Task: estimate the ML-r²SCAN result for BeSrSi2As4 in I-4, #82 (for T = 300 K).
Answer: lattice thermal conductivity κl in the absence of isotopic disorder 2.94 W m⁻¹ K⁻¹

Task: estimate the ML-r²SCAN+rVV10 result for Ca6Nd2Se5S4 in Pnma.
Answer: isotope-pure κph at T = 300 K, averaged over directions (BTE, r2SCAN) 2.95 W m⁻¹ K⁻¹